Machine-learning estimates, not calculations

Task: estimate the ML-predicted r2SCAN+rVV10 result for CdP2(010) on a Zr3GeO8(001) substrate.
Answer: work of separation 0.64 J/m²

Task: estimate the ML-predicted r2SCAN+rVV10 result for Ti2InN(0001) on an Ir(100) substrate.
Answer: work of separation 7.04 J/m²

Q: What does ML-predicted r2SCAN+rVV10 give for the interface between Ce(001) and TaN-terminated ε-TaN-structured TaN(11−21) (remark: this method has passed no lab check, and failed one on pairs that react)?
A: The work of separation is 3.24 J/m².

Q: What does ML-predicted r2SCAN+rVV10 give for the interface between Pb(111) and Ta-terminated ε-TaN-structured TaN(0001) (remark: this method has passed no lab check, and failed one on pairs that react)?
A: The work of separation is 3.27 J/m².

Q: What does ML-predicted r2SCAN+rVV10 give for the interface between Au(001) and rutile-structured TiO2(100) (remark: this method failed a lab check: a work of adhesion's change between two substrates)?
A: The work of separation is 0.5 J/m².

Q: What does ML-predicted r2SCAN+rVV10 give for WS2(0001) on a cubic ZnS(100) substrate?
A: The work of separation is 0.32 J/m².

Q: What does ML-predicted r2SCAN+rVV10 give for K2SnCl6(100) on a LiC(011) substrate?
A: The work of separation is 0.23 J/m².

Task: estimate the ML-predicted r2SCAN+rVV10 result for I4/mmm TiAl3(112) on Pm-3m TiRu(110).
Answer: work of separation 4.32 J/m²

Q: What does ML-predicted r2SCAN+rVV10 give for the interface between Be(0001) and tungsten carbide-structured TaN(10−10) (remark: this method has passed no lab check, and failed one on pairs that react)?
A: The work of separation is 1.91 J/m².

Q: What does ML-predicted r2SCAN+rVV10 give for BiI3(0001) on a TlErS2(0001) substrate?
A: The work of separation is 0.18 J/m².

Task: estimate the ML-predicted r2SCAN+rVV10 result for Mo2B(101) on a Tm(0001) substrate.
Answer: work of separation 3.79 J/m²

Task: estimate the ML-predicted r2SCAN+rVV10 result for Fm-3m TaC(100) on P63/mmc Ti2AlN(10-10).
Answer: work of separation 1.64 J/m²

Q: What does ML-predicted r2SCAN+rVV10 give for In2Ge2O7(110) on a RbF(100) substrate?
A: The work of separation is 0.65 J/m².

Q: What does ML-predicted r2SCAN+rVV10 give for Pt(111) on a SrF2(111) substrate (remark: this method failed a lab check: work of separation)?
A: The work of separation is 0.63 J/m².

Task: estimate the ML-predicted r2SCAN+rVV10 result for RbCaF3(110) on a tetragonal ZrO2(100) substrate.
Answer: work of separation 1.53 J/m²

Task: estimate the ML-predicted r2SCAN+rVV10 result for NbSi2(10-10) on a HgCdO2(11-1) substrate (remark: this method failed a lab check: work of separation).
Answer: work of separation 2.67 J/m²

Q: What does ML-predicted r2SCAN+rVV10 give for Im-3m Nb(110) on I4/mmm NbPd3(001)?
A: The work of separation is 5.06 J/m².

Task: estimate the ML-predicted r2SCAN+rVV10 result for Pnma Pt3Ge2(100) on P63/mmc Ti(0001).
Answer: work of separation 4.57 J/m²

Task: estimate the ML-predicted r2SCAN+rVV10 result for CsBr(110) on a Cs2P3(100) substrate.
Answer: work of separation 0.22 J/m²

Q: What does ML-predicted r2SCAN+rVV10 give for F-43m GaP(110) on R-3m Cs2O(10-14)?
A: The work of separation is 0.47 J/m².

Q: What does ML-predicted r2SCAN+rVV10 give for Im-3m Mo(111) on Fd-3m Si(111) (remark: this method failed a lab check: work of separation)?
A: The work of separation is 4.27 J/m².

Task: estimate the ML-predicted r2SCAN+rVV10 result for Cs2ZrCl6(110) on a Cu2GeS3(010) substrate.
Answer: work of separation 0.27 J/m²

Q: What does ML-predicted r2SCAN+rVV10 give for Mo3Ga(100) on a SnSe2(0001) substrate (remark: this method failed a lab check: work of separation)?
A: The work of separation is 3.05 J/m².

Task: estimate the ML-predicted r2SCAN+rVV10 result for NiSb2(110) on a BaPd(010) substrate.
Answer: work of separation 1.67 J/m²

Task: estimate the ML-predicted r2SCAN+rVV10 result for PaIr3(100) on a tetragonal HfO2(001) substrate (remark: this method failed a lab check: work of separation).
Answer: work of separation 1.84 J/m²

Task: estimate the ML-predicted r2SCAN+rVV10 result for TmAu(111) on a Bi3Se4(0001) substrate.
Answer: work of separation 2.53 J/m²

Q: What does ML-predicted r2SCAN+rVV10 give for LiTl(111) on a tetragonal ZrO2(101) substrate (remark: this method failed a lab check: work of separation)?
A: The work of separation is 0.94 J/m².

Task: estimate the ML-predicted r2SCAN+rVV10 result for the interface between Sr(001) and MgO(001) (remark: this method failed a lab check: a work of adhesion's change between two substrates).
Answer: work of separation 0.24 J/m²

Task: estimate the ML-predicted r2SCAN+rVV10 result for NdSe(100) on a LuPd(111) substrate.
Answer: work of separation 1.58 J/m²

Q: What does ML-predicted r2SCAN+rVV10 give for Pm-3m MgPd(110) on P63/mmc MoTe2(0001) (remark: this method failed a lab check: work of separation)?
A: The work of separation is 0.92 J/m².

Task: estimate the ML-predicted r2SCAN+rVV10 result for ThGe(100) on a PtCoO2(0001) substrate.
Answer: work of separation 5.05 J/m²

Task: estimate the ML-predicted r2SCAN+rVV10 result for BiFeO3(11-20) on an orthorhombic SrZrO3(001) substrate.
Answer: work of separation 2.54 J/m²